# ML estimates (not calculations)

Calculations on the Cr(110)/BaO-terminated BaTiO3(001) interface with ML-r2SCAN+rVV10 with HSE06 band edges yield an n-type SBH of 0.37 eV.

With ML-HSE06, we obtain for rhombohedral MgNiInRhO6 (space group R3) a predicted Eg of 0.68 eV.

Calculations on the (131) surface of C6H4N8O3 (space group C2/c) with ML-r2SCAN yield a valence band maximum below the vacuum level of 6.72 eV.

Calculations on Al0.5625Ga0.4375As0.3125P0.6875/In0.4375Ga0.5625As0.75P0.25 on In0.25Ga0.75As(001) with ML-HSE06 with spin–orbit coupling (remark: this method failed a lab check) yield a band offset CBM(In0.4375Ga0.5625As0.75P0.25) − CBM(Al0.5625Ga0.4375As0.3125P0.6875) of -0.25 eV.

Calculations on a dilute W solute in Cu (space group Fm-3m) with ML-r2SCAN yield a solution energy referenced to the solute's elemental chemical potential of 2.58 eV.

With ML-r2SCAN+rVV10, we obtain for trigonal Nd4Cd15S21 (space group P31m) a modulus of rigidity (G) of 16.9 GPa.

Calculations on Ba3CrPu2Te9 (space group P213) with ML-HSE06 yield a predicted Eg of 0.00 eV.

With ML-HSE06, we obtain for Na2Pa5Tl3Ni5Te15 (space group P-43m) a predicted Eg of 1.05 eV.

With ML-r2SCAN+rVV10, we obtain for the tetragonal ZnF2(100)/orthorhombic Sc2Te3(001) interface (remark: this method failed a lab check) an ideal work of separation of 0.90 J m-2.

Calculations on the (100) surface of AgAuFeSnTe4 (space group I-4) with ML-r2SCAN+rVV10 yield a surface energy of 0.40 J m-2.

Calculations on the (10-10) surface plane of trigonal CeNb2C3 (space group P-3m1) with ML-r2SCAN yield an electron work function of 2.50 eV.

Calculations on monoclinic LaAgGeSe3 (space group P2_1/m) with ML-r2SCAN+rVV10 yield an electron effective mass of 0.50 m_0.

Calculations on the neutral oxygen vacancy in trigonal Sr4Ir2O9 (space group P321) (at the O-rich extreme) with ML-r2SCAN yield a formation enthalpy of 2.88 eV.

With ML-r2SCAN with HSE06 band edges, we obtain for lithium replacing strontium in rhombohedral Sr7Zr(BO3)6 (space group R-3) (remark: further charges may be stable) an ε(0/+) − Ev of 0.62 eV.

With ML-r2SCAN, we obtain for the (0001) surface plane of hexagonal MnNiGe (space group P6_3/mmc) a ΔE_F* (r2SCAN) of -1.26 eV.

With ML-r2SCAN+rVV10, we obtain for amorphous Si34As22Te44 (remark: a learned potential made the glass) a Young's modulus E of 23.4 GPa.